# Output of a DFT surrogate (not calculations)

1. LaTl gate electrode on a-HfO2: ML-r2SCAN meta-GGA (remark: a learned potential made the glass) unrelaxed work of adhesion 2.63 J/m2
2. V on amorphous SiO2: ML-r2SCAN meta-GGA (remark: a learned potential made the glass) unrelaxed work of adhesion 2.70 J/m2
3. crystalline Ir3Sc gate electrode on a-HfSiO4: ML-r2SCAN meta-GGA (remark: a learned potential made the glass) unrelaxed work of adhesion 2.37 J/m2
4. Ru3Au gate electrode on a-Al2O3: ML-r2SCAN meta-GGA (remark: a learned potential made the glass) unrelaxed work of adhesion 0.87 J/m2
5. CaLa gate electrode on a-SiO2: ML-r2SCAN meta-GGA (remark: a learned potential made the glass) unrelaxed work of adhesion 3.14 J/m2
6. Pb3W gate electrode on a-ZrO2: ML-r2SCAN meta-GGA (remark: a learned potential made the glass) unrelaxed work of adhesion 0.32 J/m2
7. Zn3Nb gate electrode on a-HfO2: ML-r2SCAN meta-GGA (remark: a learned potential made the glass) unrelaxed work of adhesion 1.16 J/m2
8. crystalline Nb3WC4 gate electrode on a-ZrO2: ML-r2SCAN meta-GGA (remark: a learned potential made the glass) unrelaxed work of adhesion 1.68 J/m2
9. Ba3Lu gate electrode on a-ZrO2: ML-r2SCAN meta-GGA (remark: a learned potential made the glass) unrelaxed work of adhesion 3.33 J/m2
10. Lu3Co gate electrode on a-SiO2: ML-r2SCAN meta-GGA (remark: a learned potential made the glass) unrelaxed work of adhesion 2.98 J/m2
11. Sr3Hf on amorphous Al2O3: ML-r2SCAN meta-GGA (remark: a learned potential made the glass) unrelaxed work of adhesion 2.68 J/m2
12. crystalline Os3Ru gate electrode on a-ZrO2: ML-r2SCAN meta-GGA (remark: a learned potential made the glass) unrelaxed work of adhesion 1.74 J/m2
13. Mg3W gate electrode on a-HfO2: ML-r2SCAN meta-GGA (remark: a learned potential made the glass) unrelaxed work of adhesion 1.98 J/m2
14. NiSi3 on amorphous ZrO2: ML-r2SCAN meta-GGA (remark: a learned potential made the glass) unrelaxed work of adhesion 1.87 J/m2
15. Re3Mn on amorphous HfO2: ML-r2SCAN meta-GGA (remark: a learned potential made the glass) unrelaxed work of adhesion 2.85 J/m2
16. largely disordered PdTa gate electrode on a-HfSiO4: ML-r2SCAN meta-GGA (remark: a learned potential made the glass) unrelaxed work of adhesion 2.09 J/m2
17. BaCr gate electrode on a-Al2O3, interfacial oxygen 2 nm⁻²: ML-r2SCAN meta-GGA (remark: a learned potential made the glass) unrelaxed work of adhesion 2.27 J/m2
18. AgSr gate electrode on a-Al2O3: ML-r2SCAN meta-GGA (remark: a learned potential made the glass) unrelaxed work of adhesion 1.98 J/m2
19. crystalline Re3Nb gate electrode on a-Al2O3: ML-r2SCAN meta-GGA (remark: a learned potential made the glass) unrelaxed work of adhesion 2.66 J/m2
20. Al3Ba gate electrode on a-HfSiO4, interfacial oxygen 4.5 nm⁻²: ML-r2SCAN meta-GGA (remark: a learned potential made the glass) unrelaxed work of adhesion 1.79 J/m2
21. BaGa gate electrode on a-ZrO2: ML-r2SCAN meta-GGA (remark: a learned potential made the glass) unrelaxed work of adhesion 2.39 J/m2
22. C3Nb gate electrode on a-ZrO2: ML-r2SCAN meta-GGA (remark: a learned potential made the glass) unrelaxed work of adhesion 1.60 J/m2
23. crystalline IrNi on amorphous HfO2: ML-r2SCAN meta-GGA (remark: a learned potential made the glass) unrelaxed work of adhesion 1.56 J/m2
24. largely disordered AuTl gate electrode on a-HfO2, interfacial oxygen 4.5 nm⁻²: ML-r2SCAN meta-GGA (remark: a learned potential made the glass) unrelaxed work of adhesion 2.28 J/m2